Formula  Symmetry  Functional  Light transmittance τ_v of a 10 nm layer [%]
Ti₃Zn₅  I4/mmm, no. 139  ML-r2SCAN  24.4
SrSc2In2  P4/mbm  ML-r2SCAN  37.3
BaAcB₁₀C  R3m, no. 160  ML-r2SCAN  53.5
LaHf₂Pb₄  I4̄m2, no. 119  ML-r2SCAN  19.5
Tb₂CuGaAl₆  P4mm, no. 99  ML-r2SCAN  15.6
Hf5ZrN5  C2/m  ML-r2SCAN  27.5
Y₂PtIn₃  Pmm2, no. 25  ML-r2SCAN  27.0
HfBi  Pnma, no. 62  ML-r2SCAN  22.5
ScNi₄In₈  I4/mmm, no. 139  ML-r2SCAN  21.1
CrMn₂Ru  P4/mmm, no. 123  ML-r2SCAN  20.7
Ta2Al2Ni10Pt3  P3m1  ML-r2SCAN  17.2
Tm₃Sb₂S  C2/m, no. 12  ML-r2SCAN+rVV10  42.9
ordered SrIn₀.₅Ga₂.₅  Cmcm, no. 63  ML-r2SCAN  17.1
Nb₃CrO₂  P4/mmm, no. 123  ML-r2SCAN  18.4
TaCuAu  P-6m2  ML-r2SCAN  13.6
SrNi2In5  Immm  ML-r2SCAN  25.0
Ga6FeSi2  P-62m  ML-r2SCAN  8.42
Hf₄Ga₄Cu₄PtRh₃  F4̄3m, no. 216  ML-r2SCAN  29.0
Li₃CuN₃  R3, no. 146  ML-r2SCAN  67.3
Co₂C  Pnnm, no. 58  ML-r2SCAN  20.9
V₁₂Ga₃Sn  Pmc2₁, no. 26  ML-r2SCAN  16.6
Ba2Pt3CuNi4  P-4m2  ML-r2SCAN  28.0
La₃Co₇P₄  C2/m, no. 12  ML-r2SCAN  23.8
ScTiAu4Al2  P4/mmm  ML-r2SCAN  29.1